Surrogate-model predictions (not first-principles results)

With ML-r²SCAN, we obtain for Te5P4Se (space group I4/mmm) a real part of the dielectric function at 633 nm of -31.8. Calculations on tetragonal BiHfV₂O₈ (space group No. 87) with ML-r²SCAN yield an Im ε_inter at ħω = 5 eV of 6.32. With ML-r²SCAN, we obtain for Sc2AlSn6 (space group Cmmm) an Im ε_inter at ħω = 0.5 eV of 103. With ML-r2SCAN shifted to the HSE06 gap, we obtain for La(SeH)3 (space group P63/m) a refractive index nc at 589 nm of 2.35.